| crystal | space group | system | method | result |
|---|---|---|---|---|
| Ac7Ca3O13I | P-3 | evaluated at temperature T = 300 K | ML-r2SCAN+U | median mean free path Λ of thermal energy carriers 12.7 nm |
| Th2GeS2 | P-3m1 | - | ML-r2SCAN+D4 | E 106 GPa |
| Cmcm InPO4(010) on I4/mmm BaO2(001) | - | - | ML-r2SCAN+rVV10 with HSE06 band edges | conduction band offset (InPO4 relative to BaO2) -2.45 eV |
| WLaHf2C4 | P1 | - | ML-r²SCAN | product of resistivity and electron mean free path along the most favourable axis 20.3 ×10⁻¹⁶ Ω m² |